* Th2Zr2In3AsSe11 (space group P-1): ML-r2SCAN+rVV10 bulk modulus K 37 GPa
* tetragonal InGaSn6 (space group P4/mmm, tetragonal): ML-r2SCAN bulk modulus K 49 GPa
* Dy12Ag3HgO4 (space group Pm-3m): ML-r2SCAN bulk modulus K 92 GPa
* tetragonal MgHfPd6 (space group P4/mmm, tetragonal): ML-r2SCAN bulk modulus K 164 GPa
* tetragonal Ti2GeSiSe2 (space group P-4m2, tetragonal): ML-r2SCAN+rVV10 bulk modulus K 107 GPa
* Sr2LaYS4 (space group P2/m): ML-r2SCAN+rVV10 bulk modulus K 72 GPa
* rhombohedral Pd3AuMg6 (space group R-3m, rhombohedral): ML-r2SCAN bulk modulus K 85 GPa
* FeSbP (space group P21/m): ML-r2SCAN bulk modulus K 112 GPa
* tetragonal ScTa3S2 (space group P4/mmm, tetragonal): ML-PBEsol bulk modulus K 139 GPa
* orthorhombic Co4Ni (space group Immm, orthorhombic): ML-r2SCAN bulk modulus K 216 GPa
* monoclinic Pb2SiSe4 (space group P21/c, monoclinic): ML-r2SCAN bulk modulus K 20 GPa
* orthorhombic Y3Ni2Ga9 (space group Immm, orthorhombic): ML-r2SCAN bulk modulus K 96 GPa